Cl on O's site in Ga3Rh5O12 [P1] was studied in ML-r2SCAN with HSE06 band edges (remark: further charges may be stable), where its (0/-1) charge transition level above the VBM equals 2.5 eV.
Within an ML model of a dielectric-dependent hybrid + SOC, La0.5Y0.5Al0.25In0.75O3/SrZr0.75Ti0.25O3 on PbSn0.5Ti0.5O3(001) (remark: this method failed a lab check) is found to have a valence-band edge of La0.5Y0.5Al0.25In0.75O3 above that of SrZr0.75Ti0.25O3 of 0.4 eV.
nitrogen in nickel at 550 K was studied in ML-DFT (r2SCAN), where its grain boundary segregation free energy equals -0.9 eV.
Al0.4375Ga0.5625As0.4375P0.5625/AlAs, pseudomorphic on In0.9375Ga0.0625P(001) was studied in ML-HSE06 + SOC (remark: this method failed a lab check), where its conduction-band edge of AlAs above that of Al0.4375Ga0.5625As0.4375P0.5625 equals 0.1 eV.
Within ML-r2SCAN with HSE06 band edges, a ZrAl3/AlGaAs2(110) stack (remark: this method failed a lab check) is found to have an n-type barrier height of 0.8 eV.
orthorhombic CdRb2Ge [Cmcm] was studied in ML-DFT (r2SCAN), where its compression modulus equals 15 GPa.
Within ML-r2SCAN+U, trigonal Fe2Ni2O5 [P-3m1] is found to have a shear elastic modulus of 71 GPa.
Within ML-RPBE, monoclinic Ti3Rh2C7Sb (11-1) [Cm] is found to have an E_ads(H) from RPBE of -0.5 eV.
Within ML-DFT (r2SCAN), cubic Fe10MnB3 [Fm-3m] is found to have a predicted energy gap of 0.0 eV.
Within ML-hybrid DFT (HSE06), rhombohedral SnTiO3 (0001) [R-3] (from the bulk band edges) is found to have a VBM depth below vacuum of 4.8 eV.
trigonal Sn6Zr4Hf2C3 [P-3m1] was studied in ML-DFT (r2SCAN), where its shear elastic modulus equals 65 GPa.
Within an ML model of a dielectric-dependent hybrid + SOC, β-AlIn0.25Ga0.75O3/β-Al0.5In0.25Ga1.25O3 on β-AlIn0.25Ga0.75O3(010) (remark: this method failed a lab check) is found to have a conduction-band edge of β-Al0.5In0.25Ga1.25O3 above that of β-AlIn0.25Ga0.75O3 of -0.4 eV.
the TiS2(0001) (P-3m1)/PbS(100) (Fm-3m) heterointerface was studied in ML-r2SCAN+rVV10 with HSE06 band edges, where its valence-band edge of TiS2 above that of PbS equals -0.4 eV.
36.1La2O3–49.6ZrO2–14.3Nb2O5 glass (mol%) was studied in ML-r2SCAN with HSE06's shift (remark: a learned potential made the glass; this method failed a lab check), where its predicted Tauc optical gap equals 4.7 eV.
Within ML-r2SCAN+rVV10 with HSE06 band edges, a LuIr2(111) (Fd-3m) contact on Sr3SiO5(110) (P4/ncc) (remark: this method failed a lab check) is found to have an n-type barrier height of 2.2 eV.
Within ML-r2SCAN with hybrid band edges, Al0.7Si0.3O1.2Ta0.3 on single-layer WSe2 (remark: a learned potential made the glass; this method failed a lab check) is found to have a conduction band offset (Al0.7Si0.3O1.2Ta0.3 minus WSe2) of 1.3 eV.